ML-r2SCAN+rVV10 gives Ca6HfSe8 (Fm-3m) a Poisson's ratio σ of 0.218.
ML-r2SCAN+rVV10 predicts that Cs2SeBr6 (Fm-3m) has a Poisson's ratio σ of 0.255.